Estimates for ideal, clean interfaces

Calculations on Zn(0001) on a tetragonal YSi2(001) substrate with ML-r²SCAN+rVV10 yield a work of separation of 1.49 J/m².
Calculations on Lu2Si2O7(110) on a GeAsSe(001) substrate with ML-r²SCAN+rVV10 yield a work of separation of 0.28 J/m².
Calculations on NbIr3(100) on a MoN(10-10) substrate with ML-r²SCAN+rVV10 yield a work of separation of 5.22 J/m².
Calculations on ScPdSb(110) on a LiO(11-20) substrate with ML-r²SCAN+rVV10 yield a work of separation of 3.25 J/m².
With ML-r²SCAN+rVV10, we obtain for HgI2(001) on a CaGa2As2(11-20) substrate a work of separation of 0.31 J/m².
With ML-r²SCAN+rVV10, we obtain for Ni3Sn4(001) on an AlP(110) substrate (remark: this method failed a lab check: work of separation) a work of separation of 1.2 J/m².
With ML-r²SCAN+rVV10, we obtain for Co2MnGa(111) on a CuSe2(001) substrate a work of separation of 2.78 J/m².
With ML-r²SCAN+rVV10, we obtain for I-4 ZnIn2Se4(001) on P-43m Cu3TaTe4(100) a work of separation of 1.1 J/m².
Calculations on Pmmn RuB2(100) on Pnnm CrB4(100) with ML-r²SCAN+rVV10 yield a work of separation of 4.21 J/m².
Calculations on CaAg(010) on a hexagonal MoTe2(0001) substrate with ML-r²SCAN+rVV10 (remark: this method failed a lab check: work of separation) yield a work of separation of 0.82 J/m².
With ML-r²SCAN+rVV10, we obtain for HfB2(10-11) on an YPt2(110) substrate a work of separation of 3.45 J/m².
Calculations on NiGe(101) on a SnSe(100) (Pnma) substrate with ML-r²SCAN+rVV10 (remark: this method failed a lab check: work of separation) yield a work of separation of 1.02 J/m².
Calculations on Im-3m Cs(110) on C2/m TiO(20-1) with ML-r²SCAN+rVV10 yield a work of separation of 0.63 J/m².
With ML-r²SCAN+rVV10, we obtain for the interface between Rh(111) and MoB2(01−12) (remark: this method has passed no lab check, and failed one on pairs that react) a work of separation of 4.34 J/m².
Calculations on I4/mmm TiAl3(112) on Pnma Ni2Si(001) with ML-r²SCAN+rVV10 yield a work of separation of 3.54 J/m².
Calculations on CsO(010) on a KInTe2(100) substrate with ML-r²SCAN+rVV10 yield a work of separation of 0.34 J/m².